These calculated values have been blurred a little, so none is exact.

The approximate HSE06 + spin-orbit coupling number for the VBO (Al0.4375Ga0.5625As relative to Ge) of Al0.4375Ga0.5625As/Ge on GaAs(110) is -1.02 eV.
With approximate HSE06 + spin-orbit coupling, the VBO (In0.4375Ga0.5625As relative to AlAs0.625Sb0.375) for In0.4375Ga0.5625As/AlAs0.625Sb0.375 on InP(001) is about -0.02 eV.
For a LaGa0.5Lu0.5O3/Sr0.5Pb0.5TiO3 heterostructure, strained to NdScO3 (001), we find the approximate dielectric-dependent hybrid + spin-orbit coupling VBO (LaGa0.5Lu0.5O3 relative to Sr0.5Pb0.5TiO3) to be about -0.8 eV.
Modelling an In0.0625Ga0.9375As0.75Sb0.25/In0.25Ga0.75As0.625Sb0.375 heterostructure, strained to InP (001) with approximate HSE06 + spin-orbit coupling, one finds that the VBO (In0.0625Ga0.9375As0.75Sb0.25 relative to In0.25Ga0.75As0.625Sb0.375) is -0.20 eV.
Based on approximate HSE06 + spin-orbit coupling, the VBO (AlAs0.6875Sb0.3125 relative to GaP0.3125Sb0.6875) for AlAs0.6875Sb0.3125/GaP0.3125Sb0.6875 on AlAs0.5625Sb0.4375(001) is estimated at -0.5 eV.
For a β-Al0.75In0.25GaO3/β-Al0.5Ga1.5O3 heterostructure, strained to β-Al0.5Ga1.5O3 (010) (remark: this method failed a lab check: barrier for holes), we find the approximate dielectric-dependent hybrid + spin-orbit coupling VBO (β-Al0.75In0.25GaO3 relative to β-Al0.5Ga1.5O3) to be about 0.20 eV.
With exchange and correlation described by approximate HSE06 + spin-orbit coupling, the VBO (In0.6875Al0.3125As0.875Sb0.125 relative to In0.1875Ga0.8125Sb) for an In0.6875Al0.3125As0.875Sb0.125/In0.1875Ga0.8125Sb heterostructure, strained to AlAs0.125Sb0.875 (001) is about -0.65 eV.
With the approximate HSE06 + spin-orbit coupling functional, the VBO (Al0.0625Ga0.9375As0.0625Sb0.9375 relative to Al0.4375Ga0.5625Sb) for an Al0.0625Ga0.9375As0.0625Sb0.9375/Al0.4375Ga0.5625Sb heterostructure, strained to GaSb (001) works out to about -0.09 eV.
What does approximate HSE06 + spin-orbit coupling give for the VBO (Hg0.6875Zn0.3125S0.5Te0.5 relative to CdS0.0625Se0.9375) of a Hg0.6875Zn0.3125S0.5Te0.5/CdS0.0625Se0.9375 heterostructure, strained to GaSb (001)? 0.68 eV.
Approximate HSE06 + spin-orbit coupling | a Hg0.4375Cd0.5625Se/In0.875Al0.125As0.6875P0.3125 heterostructure, strained to GaSb (110) | VBO (Hg0.4375Cd0.5625Se relative to In0.875Al0.125As0.6875P0.3125) | about -0.2 eV
